ML-HSE predicts that tetragonal ordered Mg0.25Hg0.75Te in I-42m has a predicted band gap of 0.76 eV.
ML-GW (G0W0 from HSE06) gives monoclinic Li2Sn2Se5 in C2/c a predicted band gap of 2.00 eV.
ML-DD-r²SCANH with spin-orbit coupling gives monoclinic Rb2SiSe3 in C2/m a predicted band gap of 4.24 eV.
ML-G0W0 with spin-orbit coupling predicts that orthorhombic K8Na2Te3S10 in Cmc21 has a predicted band gap of 2.33 eV.
ML-HSE gives cubic MnNi3O4 in Pm-3m a predicted band gap of 2.98 eV.
ML-HSE predicts that trigonal MoSi35C36 in P3m1 has a predicted band gap of 1.92 eV.
ML-HSE predicts that hexagonal calcium hydroxide bromide in P63mc has a predicted band gap of 5.93 eV.
ML-HSE predicts that Tl3MgHg2Cl9 in P-3m1 has a predicted band gap of 2.93 eV.
ML-HSE gives tetragonal Rb2PbO2 in I4/mmm a predicted band gap of 2.92 eV.
ML-HSE gives monoclinic K4(Se2)(SeH)2 in C2/m a predicted band gap of 2.26 eV.
ML-HSE gives CsAgHgS2 in Cmme a predicted band gap of 2.80 eV.
ML-HSE predicts that triclinic Ca4Y2Si3O13 in P1 has a predicted band gap of 6.38 eV.
ML-G0W0 with spin-orbit coupling predicts that GaNbMoO7 in P-3 has a predicted band gap of 4.43 eV.
ML-HSE predicts that orthorhombic ordered ZnP0.5As0.5 in P212121 has a predicted band gap of 1.19 eV.
an ML model of an optimally tuned hybrid gives orthorhombic FeAs7O13 in Pmn21 a predicted band gap of 3.97 eV.
ML-HSEsol gives cubic RbLi3PtS4 in P-43m a predicted band gap of 0.79 eV.
ML-QSGW gives tetragonal InWN3 in I-42d a predicted band gap of 3.25 eV.
ML-HSE predicts that MnTl4Sb4Se in R3m has a predicted band gap of 0.00 eV.
ML-DD-r²SCANH with spin-orbit coupling gives tetragonal Cd6Se5S in P-421m a predicted band gap of 1.89 eV.
ML-HSE gives Sr3ZrSe5 in Cmcm a predicted band gap of 1.21 eV.
ML-DD-r²SCANH predicts that cubic CaLu2O4 in Fd-3m has a predicted band gap of 6.67 eV.
ML-HSE predicts that monoclinic Zr2Zn2Ga in C2/m has a predicted band gap of 0.00 eV.
ML-HSE predicts that Cu16Mo8O31S in P1 has a predicted band gap of 2.22 eV.
ML-GW (G0W0 from r²SCAN) predicts that CdAl4As4Se in R3m has a predicted band gap of 2.61 eV.